{"compound": "CdAs₂O₆ (101̄2) (P3̄1m) covered by In (110) (I4/mmm)", "method": "ML-r²SCAN+rVV10 with HSE06 band edges", "remark": "this method failed a lab check", "n-type barrier height [eV]": 0.39}
{"compound": "CaZn₂As₂ (101̄1) (P3̄m1) covered by CoSi₂ (110) (Fm3̄m)", "method": "ML-r²SCAN+rVV10 with HSE06 band edges", "remark": "this method failed a lab check", "n-type barrier height [eV]": 0.96}
{"compound": "FeTe (110) (Fm3̄m) covered by Al (100) (Fm3̄m)", "method": "ML-r²SCAN+rVV10 with HSE06 band edges", "remark": "this method failed a lab check", "n-type barrier height [eV]": 0.57}
{"compound": "ZrO₂ (110) (P2₁/c) covered by LaRh₂ (110) (Fd3̄m)", "method": "ML-r²SCAN+rVV10 with HSE06 band edges", "remark": "this method failed a lab check", "n-type barrier height [eV]": 1.35}
{"compound": "InP (100) (F4̄3m) covered by PtTe₂ (0001) (P3̄m1)", "method": "ML-r²SCAN+rVV10 with HSE06 band edges", "remark": "this method failed a lab check", "n-type barrier height [eV]": 0.77}
{"compound": "Zr₃GeO₈ (001) (I4̄2m) covered by InTe (100) (Fm3̄m)", "method": "ML-r²SCAN+rVV10 with HSE06 band edges", "remark": "this method failed a lab check", "n-type barrier height [eV]": 1.52}
{"compound": "Gd₂O₃ (110) (Ia3̄) covered by TaC (100) (Fm3̄m)", "method": "ML-r²SCAN+rVV10 with HSE06 band edges", "remark": "this method failed a lab check; 4f levels left out", "n-type barrier height [eV]": 1.54}
{"compound": "YFeO₃ (110) (Pnma) covered by TaRu (101) (P4/mmm)", "method": "ML-r²SCAN+rVV10 with HSE06 band edges", "remark": "this method failed a lab check", "n-type barrier height [eV]": 0.88}